ML-r2SCAN+rVV10 predicts that CuTiTe4 (P-3m1) has a G-modulus of 16.7 GPa.

ML-DFT (r2SCAN) gives Ru2InSn (#225) a compression modulus of 193 GPa.

ML-HSE06 + SOC gives the In0.3125Ga0.6875As0.75P0.25/InxGa1−xP (x = 0.5) heterojunction on a (001) GaAs substrate (remark: this method failed a lab check) a conduction band step from the first layer to the second layer of 0.32 eV.

ML-r2SCAN+rVV10 with HSE06 band edges gives 1L-ZrSe3/ZrC(100) (remark: this method failed a lab check) a Schottky barrier height for electrons of 0.40 eV.

ML-DFT (r2SCAN) predicts that the As_In–In_As double antisite in In4Ga12As12P3N (#215) (charge: 0) has a ΔE for site exchange of a nearby atom pair of 2.11 eV.

ML-DFT (r2SCAN) gives Rb4V2O7 (#164) a G-modulus of 15.9 GPa.

ML-DFT (r2SCAN) gives amorphous Si56Zr32Sc12 (remark: a learned potential made the glass; the modulus is about 15% above a fully relaxed glass's) a Young's modulus E of 132 GPa.

ML-DFT (r2SCAN) predicts that C3H8ON2 (Fdd2) has a lattice contribution to the thermal conductivity at 300 K (directional average, single isotope per element, r2SCAN + BTE) of 1.86 W/(m K).

ML-DFT (r2SCAN) predicts that LaPdSiN (P4/nmm) has a bare plasma frequency ωpl of 4.00 eV.

ML-r2SCAN+rVV10 gives a C8H14N4O(11-1) slab (#2) a surface energy per unit area of 0.14 J/m^2.

ML-DFT (r2SCAN) predicts that CaNiGa (#87) has a predicted band gap of 0.00 eV.

ML-DFT (r2SCAN) gives a neutral Ge vacancy in K2GeTe4 (P63/m) (Ge-rich) an energy of formation of 1.54 eV.